# Predictions of a model fitted to DFT (not simulated directly)

| compound | space group | method | estimated electronic band gap [eV] |
|---|---|---|---|
| AgZnBiTe3 | Cm | ML-G0W0 with spin-orbit coupling | 0.63 |